ML-r2SCAN+rVV10 predicts that cubic PtAl (100) on top of cubic InP (110) (remark: this method failed a lab check) has an interface separation energy of 1.35 J/m².
ML-r2SCAN meta-GGA gives amorphous Mg16.4Sc10.5Al8.8Si6.3O58 (remark: a learned potential made the glass) a formation energy per atom of -3.15 eV per atom.
ML-r2SCAN meta-GGA predicts that a dilute Si dopant in Ti (space group No. 194) has a solution energy relative to the elemental solute of -1.37 eV.
ML-r2SCAN meta-GGA predicts that the EuHf2N3 (10-12) surface (space group No. 164) has an E_vac − E_F of 1.93 eV.
ML-r2SCAN meta-GGA gives SrGaO(BO3) (space group No. 56) a CBM effective mass of 0.50 mₑ.
ML-r2SCAN meta-GGA predicts that MgIn7 (space group No. 225) has a bulk modulus K of 42.0 GPa.
ML-r2SCAN+rVV10 predicts that Cs4Lu3AlSbCl21 (space group P1) has a CBM effective mass of 4.3 mₑ.
ML-r2SCAN+rVV10 gives the SrZnS2 (001) surface (space group No. 29) (from the bulk band edges) an ionization energy of 5.82 eV.
ML-r2SCAN+rVV10 gives Sr2Ni2Ge (space group No. 166) an E_f of -0.34 eV per atom.
ML-r2SCAN with HSE06 band edges gives the Se_Te defect in BeTe (space group No. 186) (remark: further charges may be stable) a (−1/0) level relative to the valence band maximum of 2.68 eV.
ML-r2SCAN+rVV10 with HSE06 band edges predicts that the zinc-blende ZnTe (110)/cubic Bi2Sn2O7 (110) interface has a VBM of ZnTe relative to Bi2Sn2O7 of 2.21 eV.
ML-HSE06 hybrid DFT gives C6H14Cl2MnN2O4 (space group No. 4) an estimated VBM–CBM gap of 5.36 eV.
ML-r2SCAN meta-GGA predicts that the neutral V_Ni defect in HfNiRh2 (space group No. 139) (Ni-rich conditions) has a formation energy E_f of 1.48 eV.
ML-HSE06 hybrid DFT predicts that Cu2AlSbS4 (space group No. 31) has an estimated VBM–CBM gap of 1.58 eV.
ML-HSE06 + spin-orbit coupling predicts that In0.125Al0.25Ga0.625As/In0.375Al0.1875Ga0.4375As on GaAs(001) (remark: this method failed a lab check) has a CBM of In0.375Al0.1875Ga0.4375As relative to In0.125Al0.25Ga0.625As of -0.21 eV.
ML-r2SCAN meta-GGA gives the Ge–W antisite pair in WGe2 (space group No. 62) (charge: 0) a formation energy of a pair of neighbouring anti-site defects of 3.89 eV.
ML-r2SCAN+U+rVV10 gives Tl2Si5O11 (space group No. 11) a bulk modulus K of 42.1 GPa.
ML-r2SCAN+U gives Cs2Ni(NO3)4 (space group No. 6) a CBM effective mass of 15.7 mₑ.
ML-r2SCAN meta-GGA gives amorphous Si50Y28Ta22 oxynitride with 30% N (remark: a learned potential made the glass) a formation energy per atom of -2.55 eV per atom.
ML-r2SCAN+rVV10 with HSE06 band edges gives Au (111) in contact with Hf-ended orthorhombic perovskite-structured SrHfO3 (101) an n-type barrier height of 3.32 eV.
ML-r2SCAN with HSE06's shift gives amorphous GeSbTe (atomic ratio Ge:Sb:Te = 23:53:24) (remark: a learned potential made the glass; this method failed a lab check) an estimated optical band gap (Tauc) of 0.27 eV.
ML-r2SCAN+rVV10 predicts that amorphous MgSiSe (atomic ratio Mg:Si:Se = 42:19:39) (remark: a learned potential made the glass) has a formation energy per atom of -0.97 eV per atom.
ML-r2SCAN+rVV10 gives Ca(BF4)2 (space group No. 148) an E_f of -3.46 eV per atom.
ML-r2SCAN meta-GGA predicts that Li3Y3Te2O12 (space group Ia-3d) has a shear modulus μ of 76 GPa.